Neural-network predictions for materials that may not exist (not first-principles results).

- cubic PbS(110) with a tetragonal Mo5Si3(110) overlayer: ML-r2SCAN+rVV10 minimum atom–atom distance between film and substrate 2.37 Å
- potassium lanthanum molybdenum oxide KLaMo2O8 (space group P2/c): ML-r2SCAN and HSE06 integrated molar absorption coefficient of the strongest IR band 1959 km/mol
- Sr-Mn-Cu-Ru compound Sr4MnCuRu2 (space group P2/m): ML-DFT-r2SCAN spin-orbit-corrected formation energy per atom 0.01 eV atom⁻¹
- Tm-Al-Ni-Ru compound Tm6Al3Ni3Ru2 (space group Pm-3m): ML-DFT-r2SCAN DOS(EF) 0.528 per eV per atom